Estimates for ideal, clean interfaces

We ran ML-r2SCAN+rVV10 on η′-Cu<sub>6</sub>Sn<sub>5</sub> (001) on top of C15 YRh<sub>2</sub> (110) and found that its interfacial work of separation is 3.07 J/m^2.
We ran ML-r2SCAN+rVV10 on orthorhombic Ru<sub>5</sub>Si<sub>3</sub> (010) on top of cubic Ge (111) (remark: this method failed a lab check: work of separation) and found that its interfacial work of separation is 2.74 J/m^2.
When B2 VTc (111) on top of pyrite-type PdAs<sub>2</sub> (111) is calculated with ML-r2SCAN+rVV10, the interfacial work of separation is 4.2 J/m^2.
We ran ML-r2SCAN+rVV10 on the Al (111)–Ta-ended TaB<sub>2</sub> (0001) interface (remark: this method has passed no lab check, and failed one on pairs that react) and found that its interfacial work of separation is 4.1 J/m^2.
We ran ML-r2SCAN+rVV10 on hexagonal MgTe (10-10) on top of cubic CuCl (111)A and found that its interfacial work of separation is 0.58 J/m^2.
We ran ML-r2SCAN+rVV10 on hexagonal La (0001) on top of cubic Ba<sub>3</sub>SnO (111) and found that its interfacial work of separation is 1.62 J/m^2.
We ran ML-r2SCAN+rVV10 on C49 ZrSi<sub>2</sub> (001) on top of tetragonal Y<sub>2</sub>BiO<sub>2</sub> (101) and found that its interfacial work of separation is 1.33 J/m^2.
When P4/nmm Ta2Se(001) on Fm-3m BaSe(100) is calculated with ML-r2SCAN+rVV10 (remark: this method failed a lab check: work of separation), the interfacial work of separation is 0.44 J/m^2.
When CrB-type NiB (010) on top of trigonal Sc<sub>2</sub>C (10-10) is calculated with ML-r2SCAN+rVV10, the interfacial work of separation is 2.32 J/m^2.
We ran ML-r2SCAN+rVV10 on rhombohedral GeTe (11-20) on top of orthorhombic La<sub>3</sub>TaO<sub>7</sub> (001) and found that its interfacial work of separation is 0.67 J/m^2.
When C2/c BiVO4(010) on Pbca HfO2(010) is calculated with ML-r2SCAN+rVV10, the interfacial work of separation is 2.49 J/m^2.
When orthorhombic SrNbO<sub>3</sub> (101) on top of cubic NaBr (100) is calculated with ML-r2SCAN+rVV10 (remark: this method failed a lab check: work of separation), the interfacial work of separation is 1.01 J/m^2.
When cubic CoAl (110) on top of cubic PdCu<sub>3</sub> (100) is calculated with ML-r2SCAN+rVV10, the interfacial work of separation is 3.55 J/m^2.
When cubic SrTl (110) on top of hexagonal Ru (0001) is calculated with ML-r2SCAN+rVV10, the interfacial work of separation is 2.55 J/m^2.
When P213 PdGa(110) on Pnma Ca3AsN(100) is calculated with ML-r2SCAN+rVV10 (remark: this method failed a lab check: work of separation), the interfacial work of separation is 2.29 J/m^2.
When bcc Na (111) on top of β-W (100) is calculated with ML-r2SCAN+rVV10, the interfacial work of separation is 1.61 J/m^2.
When TiO<sub>2</sub> (110) (P4<sub>2</sub>/mnm) on top of trigonal La<sub>2</sub>O<sub>3</sub> (0001) is calculated with ML-r2SCAN+rVV10, the interfacial work of separation is 1.7 J/m^2.
We ran ML-r2SCAN+rVV10 on the Li (110)–Ti-ended Ti<sub>3</sub>AlC<sub>2</sub> (0001) interface (remark: this method has passed no lab check, and failed one on pairs that react) and found that its interfacial work of separation is 1.93 J/m^2.
We ran ML-r2SCAN+rVV10 on orthorhombic InOF (101) on top of cubic GaSb (110) and found that its interfacial work of separation is 0.72 J/m^2.
We ran ML-r2SCAN+rVV10 on Fm-3m Au(111) on P4/mbm KAlF4(102) (remark: this method failed a lab check: work of separation) and found that its interfacial work of separation is 0.27 J/m^2.
When rhombohedral LiPb (11-20) on top of cubic TaC (100) is calculated with ML-r2SCAN+rVV10, the interfacial work of separation is 1.18 J/m^2.
We ran ML-r2SCAN+rVV10 on trigonal AgScSe<sub>2</sub> (10-10) on top of orthorhombic PdF<sub>4</sub> (110) and found that its interfacial work of separation is 1.84 J/m^2.
We ran ML-r2SCAN+rVV10 on C49 ZrSi<sub>2</sub> (010) on top of hexagonal Ta<sub>2</sub>GaC (0001) and found that its interfacial work of separation is 5.27 J/m^2.
When orthorhombic NiSi (001) on top of tetragonal HfO<sub>2</sub> (001) is calculated with ML-r2SCAN+rVV10 (remark: this method failed a lab check: work of separation), the interfacial work of separation is 1.57 J/m^2.
We ran ML-r2SCAN+rVV10 on cubic KBr (100) on top of rock-salt NaI (100) and found that its interfacial work of separation is 0.36 J/m^2.
We ran ML-r2SCAN+rVV10 on rhombohedral BaTiO<sub>3</sub> (11-20) on top of tetragonal Ga<sub>2</sub>AsP (112) [zincblende (110)] and found that its interfacial work of separation is 1.23 J/m^2.
When cubic LuRh<sub>2</sub> (111) on top of tetragonal Ta<sub>2</sub>Si (112) is calculated with ML-r2SCAN+rVV10, the interfacial work of separation is 5.62 J/m^2.
We ran ML-r2SCAN+rVV10 on η′-Cu<sub>6</sub>Sn<sub>5</sub> (100) on top of L12 HfIr<sub>3</sub> (100) and found that its interfacial work of separation is 3.83 J/m^2.
We ran ML-r2SCAN+rVV10 on α-Pt<sub>2</sub>Si (101) on top of orthorhombic Pd<sub>7</sub>Se<sub>4</sub> (010) and found that its interfacial work of separation is 2.32 J/m^2.
We ran ML-r2SCAN+rVV10 on tetragonal CuAu (001) on top of cubic KTaO<sub>3</sub> (110) (remark: this method failed a lab check: work of separation) and found that its interfacial work of separation is 1.19 J/m^2.
We ran ML-r2SCAN+rVV10 on tetragonal Bi<sub>2</sub>O<sub>2</sub>Se (112) on top of orthorhombic InPO<sub>4</sub> (010) and found that its interfacial work of separation is 1.27 J/m^2.
We ran ML-r2SCAN+rVV10 on tetragonal BiOCl (001) on top of orthorhombic Sr<sub>2</sub>Sn (001) and found that its interfacial work of separation is 0.7 J/m^2.